Estimated by a model fitted to DFT

crystal, method, remark, work of separation [J/m²]
zirconium(10-10) (P63/mmc) on top of magnesium pyrovanadate (001) (P-1), ML-r2SCAN+rVV10, this method failed a lab check: work of separation, 3
P4/nmm SrHCl(001) on Pnma YCuS2(100), ML-r2SCAN+rVV10, -, 0.5